Surrogate-model predictions

Formula  Method  Remark  Work of separation [J/m²]
Im-3m Mo(110) on R-3m Pt2Te3(0001)  ML-estimated r2SCAN+rVV10  -  2.1
P-3m1 Sm2O2Se(01-11)/P-3m1 CaZn2P2(10-11)  ML-estimated r2SCAN+rVV10  -  1.1
C2/m TaAs2(20-1)/I-42d ZnCN2(110)  ML-estimated r2SCAN+rVV10  this method failed a lab check: work of separation  0.7
P63/mmc CrSb(10-10) on Pnma SrRuO3(010)  ML-estimated r2SCAN+rVV10  -  2.3
Fm-3m ThN(111)/Fd-3m LaRh2(111)  ML-estimated r2SCAN+rVV10  -  2.5
R-3c Ga2O3(10-11)/R-3c TeO3(10-11)  ML-estimated r2SCAN+rVV10  -  2.8
Im-3m Cr(110)/P21/m TiS3(10-1)  ML-estimated r2SCAN+rVV10  this method failed a lab check: work of separation  3.3
Au(001) on top of WO3(−101)  ML-estimated r2SCAN+rVV10  this method failed a lab check: a work of adhesion's change between two substrates  0.5
Pm-3m VRh3(111)/Pm-3n Cr3Si(111)  ML-estimated r2SCAN+rVV10  -  5
Ce(111) on TaN-ended Ta2N(10−11) (ε-Fe2N structure)  ML-estimated r2SCAN+rVV10  this method has passed no lab check, and failed one on pairs that react  3.1
Fm-3m Cu(111)/Cmcm SrSn(001)  ML-estimated r2SCAN+rVV10  -  1.7
P4/mmm MnAl(201) on Pnma Ni2Si(101)  ML-estimated r2SCAN+rVV10  -  3.7
Fm-3m Co2MnSn(100)/Fm-3m ThN(100)  ML-estimated r2SCAN+rVV10  -  3.4
In(101) on top of Sc2O3(110)  ML-estimated r2SCAN+rVV10  this method failed a lab check: a work of adhesion's change between two substrates  0.8
F-43m GaSb(111)A/F-43m InP(111)A  ML-estimated r2SCAN+rVV10  -  1.7
Pm-3m SrTiO3(110)/Pnma Ca3SiO(001)  ML-estimated r2SCAN+rVV10  -  1.1